A fitted model's guesses for known or invented materials (not calculations):

ML-r²SCAN+rVV10 with HSE06 band edges run on cubic RbCaF3(100)/cubic MgTe2(110) heterointerface finished: VBO (RbCaF3 − MgTe2) = -4.9 eV
ML-r²SCAN+rVV10 run on tetragonal In7GaAl8As16 (#81), at 300 K finished: lattice thermal conductivity κ_pure of isotopically pure material = 17 W/m·K
ML-r2SCAN run on amorphous SiO2/HfO2 gate stack with 75% Mo–25% Ac oxide dipole layer (remark: a learned potential made the glass; this method failed a lab check; the HfO2 is largely crystalline) finished: threshold voltage shift = -0.39 V
ML-r²SCAN+rVV10 run on Hf7ScN5 (I-43m) finished: estimated band gap = 0.0 eV
ML-r2SCAN run on monoclinic Zn2Cu2TeO6Br2 (#14) (remark: without LO-TO splitting) finished: top zone-centre optical mode = 759 cm⁻¹
ML-r²SCAN+rVV10 run on monoclinic Ti6Cd5SnSb10Au2 (#8) finished: shear modulus μ = 33 GPa
ML-r2SCAN run on tetragonal YbNO4(112) (#141), from the bulk band edges finished: ionization potential (IP) = 7.6 eV
ML-r2SCAN run on V3Sb deposited on In2AsP(110) finished: interfacial energy = 0.7 J m-2
ML-r²SCAN+rVV10 run on monoclinic Tb5Ti2BiTe6Se3 (#12) finished: bulk modulus B0 = 53 GPa
ML-r²SCAN+rVV10 with HSE06 band edges run on Tl(0001) on LaAlO3(10−10) (rhombohedral perovskite structure) finished: n-type SBH = 1.4 eV
ML-r2SCAN run on La3Si2MoClO11 (R3m) finished: hole effective mass = 6 m0
ML-r2SCAN run on triclinic YAlCl6(010) (#2) finished: ionization potential (IP) = 8.4 eV
ML-r²SCAN+rVV10 run on Cs2PaSBr5 (I4mm) finished: hole effective mass = 2.1 m0
ML-r²SCAN+rVV10 run on rhombohedral K3SnBr6 (#148) finished: bulk modulus B0 = 15 GPa
ML-r²SCAN+rVV10 run on rhombohedral Y2N (#166) finished: mean linear CTE at 300 K = 8 10⁻⁶/K
ML-r2SCAN run on amorphous Si58Al24P11B7 oxide (remark: a learned potential made the glass) finished: static dielectric constant = 4.3
ML-r2SCAN run on monoclinic NaY3Te5(111) (#12) finished: ionization potential (IP) = 5.2 eV
ML-HSE06+SOC run on GaN/In0.375Al0.5Ga0.125N heterostructure on AlN(0001) (remark: this method failed a lab check) finished: VBO (GaN − In0.375Al0.5Ga0.125N) = -0.2 eV
ML-r²SCAN+rVV10 run on interface between Mo(110) and LiGaO2(010) (remark: this method failed a lab check) finished: W_sep = 2.1 J m-2
ML-DD-r²SCANH with spin-orbit coupling run on C5H3ClCuN2O2 (Pc) finished: estimated band gap = 4.1 eV
ML-r2SCAN run on TiTa (Pnma), (001) surface finished: E_vac − EF = 4.1 eV
ML-r²SCAN+rVV10 run on cubic PrMg2(110) on a trigonal Mg3Sb2(0001) substrate, coincidence cell 2 (remark: this method failed a lab check) finished: W_sep = 1.5 J m-2
ML-r²SCAN+rVV10 with HSE06 band edges run on monoclinic In2MoO4(TeO3)2 (#14), manganese at the indium position (remark: further charges may be stable) finished: (+1/0) donor level above the valence band = 1.6 eV
ML-HSE06 run on triclinic Hf3Cr5Bi3Mo3O30 (#2) finished: electronic dielectric constant = 5.6
ML-r2SCAN run on CuZn2O3 (P2/m), neutral Zn vacancy, Zn-rich finished: formation enthalpy = 4.4 eV
ML-r2SCAN run on amorphous Co52Al22Te26 (remark: a learned potential made the glass) finished: formation energy relative to the pure elements = 0.0 eV per atom
ML-r²SCAN with HSE06's shift run on amorphous Te0.5Ca0.3Al0.11B0.09O0.851N0.5 (remark: a learned potential made the glass; this method failed a lab check) finished: estimated Tauc gap = 3.0 eV
ML-r²SCAN+rVV10 run on Pt(100)/1L-HfSe2 contact finished: unrelaxed W_sep = 1.5 J m-2
ML-r2SCAN run on O solute in Ru at 900 K finished: free energy of solute segregation to grain boundaries = -1.4 eV
ML-r²SCAN+rVV10 run on rhombohedral ZnInSbTe (#160) finished: formation energy per atom = -0.3 eV per atom
ML-r2SCAN run on Na3CaSi8 (P-4m2) finished: bulk modulus B0 = 57 GPa
ML-r2SCAN run on tetragonal Al9Ga6Sn4PAu (#129) finished: intrinsic resistivity at 300 K = 19 μΩ-cm